Machine-learning estimates, not calculations

Q: What does ML-estimated r2SCAN+rVV10 give for an orthorhombic Ir2Si(001)/tetragonal CuAlS2(101) junction (remark: this method failed a lab check: work of separation)?
A: The work of separation is 1.6 J/m².